SiGe (110)–GdB$_6$ interface | ML-r2SCAN with HSE06 band edges (remark: this method failed a lab check; 4f levels left out) | Schottky barrier height for electrons: 0.57 eV
AlGaAs$_2$ (001)–ZrGa$_2$ interface | ML-r2SCAN with HSE06 band edges (remark: this method failed a lab check) | Schottky barrier height for electrons: 0.79 eV